Estimated by a model fitted to DFT

We ran ML-r2SCAN+rVV10 on P3121 IrGe4(0001) on top of Fm-3m YB12(111) and found that its work of separation is 2.97 J/m².
When P63/mmc Ti3Al(10-10) on top of Pm-3m HoMg(100) is calculated with ML-r2SCAN+rVV10, the work of separation is 2.68 J/m².
When P-3m1 CaMg2As2(0001) on R-3m CsICl2(01-12) is calculated with ML-r2SCAN+rVV10, the work of separation is 0.54 J/m².
When I4/m Nb5Te4(100) on top of Fm-3m Rh(100) is calculated with ML-r2SCAN+rVV10, the work of separation is 1.82 J/m².
We ran ML-r2SCAN+rVV10 on Pm-3m Ni3Si(100) on I41md NbP(001) and found that its work of separation is 5.22 J/m².
We ran ML-r2SCAN+rVV10 on Pm-3m YZn(100) on Pm-3m SrTiO3(100) (remark: this method failed a lab check: work of separation) and found that its work of separation is 2.48 J/m².
We ran ML-r2SCAN+rVV10 on Ni(001) on V2C(111) (ζ-Fe2N structure) (remark: this method has passed no lab check, and failed one on pairs that react) and found that its work of separation is 4.14 J/m².
When Cmcm Sr3Sn2O7(100) on top of I-42m Cu2ZnSiTe4(001) is calculated with ML-r2SCAN+rVV10, the work of separation is 0.82 J/m².
We ran ML-r2SCAN+rVV10 on I41/amd MoB(001) on top of Fm-3m BaF2(111) (remark: this method failed a lab check: work of separation) and found that its work of separation is 0.68 J/m².
We ran ML-r2SCAN+rVV10 on the MoO3(100)/Bi(0001) interface (remark: this method failed a lab check: a work of adhesion's change between two substrates) and found that its work of separation is 0.52 J/m².
When P63/mmc Mg(0001) on top of Fm-3m Na2Se(110) is calculated with ML-r2SCAN+rVV10 (remark: this method failed a lab check: work of separation), the work of separation is 0.47 J/m².
We ran ML-r2SCAN+rVV10 on R-3m Ge4As2Te7(0001) on top of Cmc21 Ag5SbS4(110) and found that its work of separation is 0.3 J/m².
We ran ML-r2SCAN+rVV10 on the Ta2O5(100)/Zn(0001) interface (remark: this method failed a lab check: a work of adhesion's change between two substrates) and found that its work of separation is 0.45 J/m².
When Im-3m Mo(100) on I4/mmm SrGa4(112) is calculated with ML-r2SCAN+rVV10, the work of separation is 3.44 J/m².
We ran ML-r2SCAN+rVV10 on Fm-3m CaF2(111) on top of P-3m1 Ba5Nb4O15(0001) and found that its work of separation is 0.43 J/m².
We ran ML-r2SCAN+rVV10 on Fd-3m LaRh2(110) on R-3 ZnPtF6(01-12) (remark: this method failed a lab check: work of separation) and found that its work of separation is 4.26 J/m².
We ran ML-r2SCAN+rVV10 on R32 Ni3Se2(10-11) on top of P4/nmm TaMoN(001) and found that its work of separation is 1.45 J/m².
We ran ML-r2SCAN+rVV10 on P6222 TaGe2(0001) on top of F-43m CuI(110) (remark: this method failed a lab check: work of separation) and found that its work of separation is 1.15 J/m².
When R-3m B13C2(0001) on top of Fm-3m TbAs(100) is calculated with ML-r2SCAN+rVV10, the work of separation is 2.05 J/m².
When I4/mcm Co2B(101) on P-6m2 MoP(10-11) is calculated with ML-r2SCAN+rVV10, the work of separation is 3.92 J/m².
When Pm-3m LaPb3(110) on Pnma YF3(101) is calculated with ML-r2SCAN+rVV10 (remark: this method failed a lab check: work of separation), the work of separation is 0.57 J/m².
We ran ML-r2SCAN+rVV10 on P-4m2 AlInP2(100) [zincblende (110)] on top of Fm-3m HgF2(100) and found that its work of separation is 3.11 J/m².
When Pm-3m HoMg(110) on top of Pm-3m Ba3SnO(110) is calculated with ML-r2SCAN+rVV10, the work of separation is 0.9 J/m².
We ran ML-r2SCAN+rVV10 on the C54-type TiSi2(010)/W(110) interface (remark: this method has passed no lab check, and failed one on pairs that react) and found that its work of separation is 4.41 J/m².